# Learned estimates of DFT results for materials that may not exist (not first-principles results)

Q: What does ML-r²SCAN+rVV10 give for Hf4SiTa2 (space group Cmcm)?
A: The bulk modulus is 148 GPa.

Task: estimate the ML-r²SCAN with HSE06 band edges result for TaNi2Ga in contact with Ge (110) (remark: this method failed a lab check).
Answer: φBn 0.5 eV

Task: estimate the ML-r2SCAN result for S as a dilute alloying solute in W (space group No. 223).
Answer: solution energy relative to the elemental solute 2.3 eV

Task: estimate the ML-r2SCAN result for the silver thallium plutonium oxide Ag3Tl2PuO6 (space group No. 12).
Answer: estimated bandgap energy 0.9 eV

Q: What does ML-r²SCAN on a learned potential's paths give for interstitial Al (Al_i) diffusion in Sr-Cr-Al compound SrCr2Al20 (space group No. 162) (path: the easiest)?
A: The Em is 0.5 eV.

Task: estimate the ML-r2SCAN result for the lithium zinc nitride Li4ZnN2 (space group No. 63).
Answer: shear modulus of elasticity 54 GPa

Task: estimate the ML-r2SCAN result for ordered Mg0.25Hg0.25Zn0.5Se (space group No. 82).
Answer: ε∞ (r2SCAN) 6.5

Task: estimate the ML-r²SCAN+rVV10 result for Fm-3m SrCl2 (111) on a P4mm PbTiO3 (210) substrate (remark: this method failed a lab check).
Answer: work of interfacial separation 0.8 J/m^2

Task: estimate the ML model of a learned potential result for a-Te0.51Ge0.32Ga0.08Si0.05Se0.04.
Answer: mass per unit volume 5.1 g/cm3

Q: What does ML-r2SCAN give for the (10-11) surface of CaMg2N2 (space group P-3m1)?
A: The IP is 3.2 eV.

Q: What does ML-r2SCAN give for Pt3Zn on top of amorphous ZrO2 (remark: a learned potential made the glass; this method failed a lab check)?
A: The effective work function is 4.8 eV.

Task: estimate the ML-r2SCAN result for Sr5GeSi2 (space group I4/mcm).
Answer: estimated bandgap energy 0.0 eV

Q: What does ML-r2SCAN give for a-Si0.81Ti0.11Mg0.08Ox (remark: a learned potential made the glass)?
A: The ΔEf is -2.9 eV per atom.

Q: What does ML-r²SCAN+rVV10 with HSE06 band edges give for P4_2/mnm NiF2 (110) covered by Fd-3m La2Sn2O7 (100), fit 2?
A: The band offset VBM(film) − VBM(substrate) is 0.9 eV.

Q: What does ML-r²SCAN+rVV10 give for LaGaSnTeSe2 (space group No. 63)?
A: The formation energy from the elements is -1.1 eV per atom.

Q: What does ML-r²SCAN+rVV10 give for I-4 ZnAl2Te4(100) on P42/nmc ZrO2(001) (remark: this method failed a lab check)?
A: The work of interfacial separation is 0.2 J/m^2.